Estimated by a model fitted to DFT

At the surrogate DFT (r2SCAN) level, Fe_i diffusion in tetragonal ZrO2 (space group P4_2/nmc) (tetragonal, q = +1) shows a migration barrier of 1.95 eV. At the estimated hybrid DFT (HSE06) level, vacancy-assisted diffusion of substitutional nitrogen on oxygen sites in trigonal SiO2 (space group P3_221) (α-quartz, q = 0) shows a migration barrier of 4.66 eV. According to ML-estimated hybrid DFT (HSE06), the magnesium-sulfur pair (Mg_W–S_Se) in 2H-WSe2 (space group P6_3/mmc) has a binding energy (positive if they attract) (between neutral defects) of 0.53 eV. At the estimated hybrid DFT (HSE06) level, B on Sn's site next to Y on Sn's site in alpha-SnO (space group P4/nmm) shows a binding energy (positive if they attract) (B_Sn(+1) + Y_Sn(+1) → B_Sn–Y_Sn(+2)) of 0.18 eV. According to ML-estimated hybrid DFT (HSE06), the silver-zirconium pair (Ag_Hf–Zr_Hf) in orthorhombic HfO2 (space group Pca2_1) has a binding energy (positive if they attract) (between neutral defects) of 0.06 eV. At the ML-hybrid DFT (HSE06) level, the nitrogen-iron pair (N_B–Fe_i) in h-BN (remark: shallow levels aren't counted) shows a transition level above valence band (+1/0) of 2.49 eV. According to ML-hybrid DFT (HSE06), the carbon-iron pair (C_Al–Fe_i) in zinc-blende AlAs (space group F-43m) (remark: shallow levels aren't counted) has a transition level below conduction band (+2/+1) of 1.61 eV. According to ML-estimated hybrid DFT (HSE06), the lithium-zinc pair (Li_Al–Zn_Al) in sapphire (Al2O3) has a binding energy (positive if they attract) (Li_Al(-1) + Zn_Al(-1) → Li_Al–Zn_Al(-2)) of -0.07 eV.